Estimated by a model fitted to DFT

cubic LuMg(111)/hexagonal Ru(101̄1) interface / ML-estimated r²SCAN+rVV10 / ideal work of separation 3.8 J/m^2
hexagonal WSe₂(0001)/cubic AgBr(110) interface / ML-estimated r²SCAN+rVV10 / ideal work of separation 0.4 J/m^2